Surrogate-model predictions

## La(111) on ZnWO4(010) (wolframite structure)
ML-estimated r2SCAN+rVV10 results
remark: this method failed a lab check: a work of adhesion's change between two substrates
work of separation: 1.84 J/m²

## Ti₂AlC (0001) [P6₃/mmc]/Ti₂O (011̄1) [P3̄m1] interface
ML-estimated r2SCAN+rVV10 results
work of separation: 3.79 J/m²

## Zr₃O (112̄3) [R3̄c]/GaN (101̄0) [P6₃mc] interface
ML-estimated r2SCAN+rVV10 results
remark: this method failed a lab check: work of separation
work of separation: 2.92 J/m²

## Os (0001) deposited on monoclinic tungsten trioxide-structured WO₃ (010)
ML-estimated r2SCAN+rVV10 results
remark: this method failed a lab check: a work of adhesion's change between two substrates
work of separation: 0.87 J/m²

## BiVO₄ (001) [Pbcn]/Ca₂GeO₄ (010) [Pnma] interface
ML-estimated r2SCAN+rVV10 results
work of separation: 1.36 J/m²

## ScPt (111) [Pm3̄m]/Ge₂As₂Te₅ (0001) [P3̄m1] interface
ML-estimated r2SCAN+rVV10 results
remark: this method failed a lab check: work of separation
work of separation: 1.89 J/m²

## Pmmn TaNi3(001) on P63/mmc Be(0001)
ML-estimated r2SCAN+rVV10 results
work of separation: 4.29 J/m²

## ZrTe (101̄1) [P6̄m2]/AlNbO₄ (110) [C2/m] interface
ML-estimated r2SCAN+rVV10 results
remark: this method failed a lab check: work of separation
work of separation: 1.6 J/m²

## LaMg₃ (100) [Fm3̄m]/Hf₅Ge₃ (101̄0) [P6₃/mcm] interface
ML-estimated r2SCAN+rVV10 results
work of separation: 2.35 J/m²

## Pd₃B (010) [Pnma]/Al (111) [Fm3̄m] interface
ML-estimated r2SCAN+rVV10 results
work of separation: 3.91 J/m²

## Pa (101) [I4/mmm]/CuSe₂ (001) [Pnnm] interface
ML-estimated r2SCAN+rVV10 results
work of separation: 4.32 J/m²

## TiSi₂ (111) [Fddd]/W (100) [Im3̄m] interface
ML-estimated r2SCAN+rVV10 results
work of separation: 4.99 J/m²

## Zr₃Al₃C₅ (0001) [P6₃/mmc]/AlSb (111)B [F4̄3m] interface
ML-estimated r2SCAN+rVV10 results
remark: this method failed a lab check: work of separation
work of separation: 1.72 J/m²

## PdHg (101) [P4/mmm]/Tm (0001) [P6₃/mmc] interface
ML-estimated r2SCAN+rVV10 results
work of separation: 3.17 J/m²

## Pnma Nb2C(100) on I-43d Cu15Si4(100)
ML-estimated r2SCAN+rVV10 results
work of separation: 3.68 J/m²

## Fe₃Si (110) [Fm3̄m]/Ni₂In₃ (101̄0) [P3̄m1] interface
ML-estimated r2SCAN+rVV10 results
work of separation: 2.74 J/m²